Q: What does ML-DFT (r2SCAN) give for Sr₂LaCoO in #123?
A: The highest plasma frequency is 2.1 eV.

Q: What does ML-DFT (r2SCAN) give for Zr₄InMgB₂ in #187?
A: The highest plasma frequency is 4.0 eV.